{"formula": "A15 W (100) grown on B₆O (101̄1)", "xc": "ML-r2SCAN+rVV10", "interface dipole [eV]": -0.04}